Properties predicted by machine learning for known or invented materials

| Formula | Space group | Method | Onset of direct absorption at 1 per μm [eV] |
|---|---|---|---|
| CaSeO3 | P21/c | ML-r2SCAN shifted to the HSE06 gap | 6.04 |
| K2SrTi6O14 | Cm, #8 | ML-r2SCAN shifted to the HSE06 gap | 4.54 |